Surrogate-model predictions for possibly hypothetical materials

formula  space group  method  ρλ product along the best axis [×10⁻¹⁶ Ω m²]
SrMg3Sn2Ir2Pd  P63/mmc  ML-r²SCAN  13.5
Rh4ZnSb3  Pm  ML-r²SCAN  12.1
CuTi3Se6  P63/mcm  ML-r²SCAN  26.1
YIr2Ge2  P4/mmm  ML-r²SCAN  12.5
YTi4CrTeS8  Cmmm  ML-r²SCAN  27.6
Si4Al11  P-1  ML-r²SCAN  8.4
ordered Hf0.5Ti0.5Sn  P4/mmm  ML-r²SCAN  13.1
Ca5Zn25Cu14Ag21  Imm2  ML-r²SCAN  12.0